## NbIn3Cu5Se3S6 [P3m1]
ML-r2SCAN meta-GGA results
room-temperature resistivity: 106 μΩ·cm

## MgHfPd3 [Cm]
ML-r2SCAN meta-GGA results
room-temperature resistivity: 18.5 μΩ·cm

## NaCaYPaTe4 [I-4m2]
ML-r2SCAN meta-GGA results
room-temperature resistivity: 67 μΩ·cm

## YMg4Sc7Si8 [Pmm2]
ML-DFT (PBEsol) results
room-temperature resistivity: 47 μΩ·cm